ML-r2SCAN meta-GGA predicts that the (203) surface of Y2ZnH6 (space group Cmce) has a surface energy σ of 0.8 J/m^2.
ML-r2SCAN+U gives NdCrVO6 (space group #9) (remark: 4f levels left out) an estimated E_gap of 0.9 eV.